# Learned estimates of DFT results for known or invented materials (not first-principles results)

ML-r2SCAN+rVV10 run on Mg₂GeO₄(111) covered by Nd(0001) (remark: this method failed a lab check) finished: W_sep = 3.67 J m⁻²
ML-r2SCAN+rVV10 run on VIr₃(111) covered by Si(100) (remark: this method failed a lab check) finished: W_sep = 4.28 J m⁻²
ML-r2SCAN+rVV10 run on ZrCl₂(0001) covered by LiGa(111) (remark: this method failed a lab check) finished: W_sep = 0.36 J m⁻²
ML-r2SCAN+rVV10 run on AgAlO₂(101̄0) covered by Ca₄Bi₂O(001) (remark: this method failed a lab check) finished: W_sep = 0.83 J m⁻²
ML-r2SCAN+rVV10 run on Ac(100) covered by AuSn(0001) (remark: this method failed a lab check) finished: W_sep = 2.72 J m⁻²
ML-r2SCAN+rVV10 run on I4/mcm Ba3TiS5(001) on Pa-3 RuTe2(100) (remark: this method failed a lab check) finished: W_sep = 0.74 J m⁻²
ML-r2SCAN+rVV10 run on P63/mmc Hf3Al3C5(0001) on F-43m CdS(110), fit 2 (remark: this method failed a lab check) finished: W_sep = 1.75 J m⁻²
ML-r2SCAN+rVV10 run on VTc(110) covered by V₂AlC(101̄0) (remark: this method failed a lab check) finished: W_sep = 3.60 J m⁻²
ML-r2SCAN+rVV10 run on polar orthorhombic ZrO₂(110) covered by HoHg(100) (remark: this method failed a lab check) finished: W_sep = 2.61 J m⁻²
ML-r2SCAN+rVV10 run on Y₅Si₃(0001) covered by Be(101̄1) (remark: this method failed a lab check) finished: W_sep = 2.30 J m⁻²
ML-r2SCAN+rVV10 run on WSe₂(0001) covered by BaS(100) (remark: this method failed a lab check) finished: W_sep = 0.35 J m⁻²
ML-r2SCAN+rVV10 run on Pnma Co2Si(101) on R3m InSe(0001) (remark: this method failed a lab check) finished: W_sep = 1.15 J m⁻²
ML-r2SCAN+rVV10 run on Ba₂ZnN₂(110) covered by CuAl₂(211) (remark: this method failed a lab check) finished: W_sep = 1.59 J m⁻²
ML-r2SCAN+rVV10 run on hexagonal CdSe(101̄0) covered by Cu₃Al(021) (remark: this method failed a lab check) finished: W_sep = 1.05 J m⁻²
ML-r2SCAN+rVV10 run on Fm-3m BaO(100) on Pbca HfO2(001) (remark: this method failed a lab check) finished: W_sep = 1.34 J m⁻²
ML-r2SCAN+rVV10 run on P-3m1 HfS2(0001) on P-421m BaS3(100) (remark: this method failed a lab check) finished: W_sep = 0.28 J m⁻²
ML-r2SCAN+rVV10 run on Imma Zn2SnO4(001) [spinel (100)] on Immm CsS(101), fit 2 (remark: this method failed a lab check) finished: W_sep = 0.75 J m⁻²
ML-r2SCAN+rVV10 run on Pd₃Sn(100) covered by LaNi₂(111) (remark: this method failed a lab check) finished: W_sep = 3.43 J m⁻²
ML-r2SCAN+rVV10 run on I41/amd YVO4(100) on P21/c SrNb2O6(010) (remark: this method failed a lab check) finished: W_sep = 1.28 J m⁻²
ML-r2SCAN+rVV10 run on orthorhombic perovskite BaTiO₃(100) covered by YSe(100) (remark: this method failed a lab check) finished: W_sep = 1.72 J m⁻²
ML-r2SCAN+rVV10 run on SrPd₅(101̄0) covered by V₂AlC(0001), lattice match 4 (remark: this method failed a lab check) finished: W_sep = 5.09 J m⁻²
ML-r2SCAN+rVV10 run on R-3m Bi2Te2Se(0001) on I41md NbP(101) (remark: this method failed a lab check) finished: W_sep = 0.97 J m⁻²
ML-r2SCAN+rVV10 run on AgAlTe₂(110) covered by NbAs(101) (remark: this method failed a lab check) finished: W_sep = 1.43 J m⁻²
ML-r2SCAN+rVV10 run on tetragonal GeO₂(110) covered by Ca(111), lattice match 2 (remark: this method failed a lab check) finished: W_sep = 3.21 J m⁻²
ML-r2SCAN+rVV10 run on RbTbSe₂(101̄1) covered by MoSi₂(001) (remark: this method failed a lab check) finished: W_sep = 0.55 J m⁻²
ML-r2SCAN+rVV10 run on ZrMo₂(111) covered by hexagonal CdS(112̄0) (remark: this method failed a lab check) finished: W_sep = 2.83 J m⁻²
ML-r2SCAN+rVV10 run on TaS₃(101̄) covered by ZnPdF₆(011̄2) (remark: this method failed a lab check) finished: W_sep = 0.49 J m⁻²
ML-r2SCAN+rVV10 run on Ti₂AlC(0001) covered by Ti₃AlN(100) (remark: this method failed a lab check) finished: W_sep = 3.95 J m⁻²
ML-r2SCAN+rVV10 run on monoclinic ZrO₂(111̄) covered by ScS(100) (remark: this method failed a lab check) finished: W_sep = 1.06 J m⁻²
ML-r2SCAN+rVV10 run on Ba₂SnO₄(001) covered by trigonal SiO₂(101̄0) (remark: this method failed a lab check) finished: W_sep = 2.22 J m⁻²
ML-r2SCAN+rVV10 run on RuAl(110) covered by Zr₅Te₄(110) (remark: this method failed a lab check) finished: W_sep = 2.15 J m⁻²
ML-r2SCAN+rVV10 run on Ga₂AsP(100) [zincblende (110)] covered by ZnSnP₂(110) (remark: this method failed a lab check) finished: W_sep = 2.06 J m⁻²